Surrogate-model predictions

{"formula": "cubic LaPt2(100)/tetragonal ZnGa2Se4(100)", "xc": "surrogate r2SCAN+rVV10", "remark": "this method failed a lab check: work of separation", "work of separation [J m⁻²]": 1.69}
{"formula": "P63/mmc Mg(0001) on C2/m NbAs2(001)", "xc": "surrogate r2SCAN+rVV10", "work of separation [J m⁻²]": 1.91}
{"formula": "hexagonal Ti2AlC(0001)/delafossite PtCoO2(0001)", "xc": "surrogate r2SCAN+rVV10", "work of separation [J m⁻²]": 7.29}
{"formula": "cubic Si(111)/zircon-type ZrSiO4(100)", "xc": "surrogate r2SCAN+rVV10", "work of separation [J m⁻²]": 1.35}